Estimated by a model fitted to DFT

cubic Au (110) grown on trigonal Zr5Te6 (11-20)
functional: ML-estimated r2SCAN+rVV10
interfacial work of separation: 2 J m-2

orthorhombic YGe3 (010) grown on monoclinic HfSe3 (001)
functional: ML-estimated r2SCAN+rVV10
remark: this method failed a lab check: work of separation
interfacial work of separation: 2.1 J m-2

tetragonal TiAl3 (112) grown on cubic MgPd (110)
functional: ML-estimated r2SCAN+rVV10
interfacial work of separation: 2.8 J m-2

Fm-3m Au(111) on F-43m LuNiSb(100)
functional: ML-estimated r2SCAN+rVV10
remark: this method failed a lab check: work of separation
interfacial work of separation: 2.4 J m-2

hexagonal Tm (10-10) grown on orthorhombic SrNbO3 (010)
functional: ML-estimated r2SCAN+rVV10
interfacial work of separation: 2.9 J m-2

Im-3m Ta(110) on F-43m HfPdSn(100)
functional: ML-estimated r2SCAN+rVV10
remark: this method failed a lab check: work of separation
interfacial work of separation: 3.1 J m-2

tetragonal ZrSiS (001) grown on monoclinic Ni3Sn4 (100)
functional: ML-estimated r2SCAN+rVV10
interfacial work of separation: 1.5 J m-2

trigonal Ni2In3 (10-10) grown on cubic CuAu3 (110)
functional: ML-estimated r2SCAN+rVV10
interfacial work of separation: 2.7 J m-2

Ag(111) on ScN(001) (rock salt structure)
functional: ML-estimated r2SCAN+rVV10
remark: this method failed its lab check
interfacial work of separation: 1 J m-2

La (111) on matlockite-type LaOBr (001)
functional: ML-estimated r2SCAN+rVV10
remark: this method failed a lab check: a work of adhesion's change between two substrates
interfacial work of separation: 0.6 J m-2

Pt3Sn(111) on LiCl(110) (rock salt structure)
functional: ML-estimated r2SCAN+rVV10
remark: this method failed a lab check: a work of adhesion's change between two substrates
interfacial work of separation: 0.5 J m-2

cubic Rh (111) grown on orthorhombic Cu3Sn (100)
functional: ML-estimated r2SCAN+rVV10
interfacial work of separation: 4.1 J m-2

Fm-3m Fe3Al(110) on Pnma SrNbO3(100)
functional: ML-estimated r2SCAN+rVV10
interfacial work of separation: 2.5 J m-2

hexagonal C (0001) grown on hexagonal AuSn (0001)
functional: ML-estimated r2SCAN+rVV10
interfacial work of separation: 0.4 J m-2

P-3m1 Ti2O(01-11) on P42/mnm FeF2(101)
functional: ML-estimated r2SCAN+rVV10
remark: this method failed a lab check: work of separation
interfacial work of separation: 2.2 J m-2

orthorhombic Cu3Al (100) grown on hexagonal La (0001)
functional: ML-estimated r2SCAN+rVV10
interfacial work of separation: 2.6 J m-2